compound  functional  remark  result
film of CaTiO3(010) [Pnma] on RbTbS2(10-11) [R-3m]  ML-r²SCAN+rVV10  this method failed a lab check  work of separation 0.75 J/m^2
Nb2O5(110) (B-type pentoxide structure) with a TiAl(101) overlayer  ML-r²SCAN+rVV10 with HSE06 band edges  -  Schottky barrier height for electrons 0.30 eV